Machine-learning estimates, not calculations

formula & space group & system & functional & result \\
\hline
diamond-cubic germanium & - & Sb$_{\mathrm{Ge}}$-Fe$_{\mathrm{Ge}}$ associate & ML-predicted hybrid DFT (HSE06) & binding energy (positive if they attract) (between neutral defects) 0.16 eV \\
α-quartz silica & - & Be$_{\mathrm{Si}}$-B$_{\mathrm{Si}}$ associate & surrogate hybrid DFT (HSE06) & binding energy (positive if they attract) (Fermi level at the conduction band's bottom) -2.03 eV \\
baddeleyite-type hafnium oxide & - & Y$_{\mathrm{Hf}}$-In$_{\mathrm{Hf}}$ associate & estimated hybrid DFT (HSE06) & binding energy (positive if they attract) (Fermi level at mid-gap) -0.15 eV \\
alpha-Al2O3 & R-3c & As on Al's site next to Be on Al's site & ML-estimated hybrid DFT (HSE06) & binding energy (positive if they attract) (As_Al(-2) + Be_Al(-1) → As_Al–Be_Al(-3)) -0.53 eV \\
ordered Hf$_{0.5}$Zr$_{0.5}$O$_2$ & Pc, no. 7 & Na$_{\mathrm{i}}$-Sb$_{\mathrm{Hf}}$ associate, ordered alloy structure & ML-predicted hybrid DFT (HSE06) & binding energy (positive if they attract) (Sb_Hf(+1) + Na_i(+1) → Sb_Hf–Na_i(+2)) -0.01 eV \\
2H-WSe2 & P63/mmc & Ba on W's site next to Nb on W's site & ML-hybrid DFT (HSE06) & binding energy (positive if they attract) (Ba_W(-1) + Nb_W(-1) → Ba_W–Nb_W(-2)) -0.12 eV \\
CuAu-type In$_{0.5}$Ga$_{0.5}$As & - & Cu$_{\mathrm{i}}$-W$_{\mathrm{Ga}}$ associate, ordered alloy structure & ML-predicted hybrid DFT (HSE06) & binding energy (positive if they attract) (W_Ga(+1) + Cu_i(+1) → W_Ga–Cu_i(+2)) -0.12 eV \\
zinc-blende aluminum arsenide & F-43m, no. 216 & Vac$_{\mathrm{Al}}$-Cu$_{\mathrm{Al}}$ associate & ML-estimated hybrid DFT (HSE06) & binding energy (positive if they attract) (between neutral defects) 0.65 eV \\
2H-molybdenum disulfide & P6$_3$/mmc, no. 194 & Ni$_{\mathrm{i}}$-Vac$_{\mathrm{S}}$ associate & ML-estimated hybrid DFT (HSE06) & binding energy (positive if they attract) (v_S(-1) + Ni_i(0) → v_S–Ni_i(-1)) 1.35 eV \\
wurtzite zinc oxide & - & Se$_{\mathrm{O}}$-Ag$_{\mathrm{Zn}}$ associate & estimated hybrid DFT (HSE06) & binding energy (positive if they attract) (Ag_Zn(+1) + Se_O(+2) → Ag_Zn–Se_O(+3)) 1.29 eV \\
silicon-I & - & Mn$_{\mathrm{i}}$-In$_{\mathrm{Si}}$ associate & ML-estimated hybrid DFT (HSE06) & binding energy (positive if they attract) (between neutral defects) 1.54 eV \\
zinc-blende indium phosphide & - & Na$_{\mathrm{i}}$-K$_{\mathrm{i}}$ associate & ML-estimated hybrid DFT (HSE06) & binding energy (positive if they attract) (K_i(+1) + Na_i(+1) → K_i–Na_i(+2)) -0.27 eV \\